These calculated values have been blurred a little, so none is exact

## 4H-SiC, Si-site Al next to C-site Cl (Al(Si)–Cl(C))
approximate HSE06 results
E_CBM - E(-/2-): -0.08 eV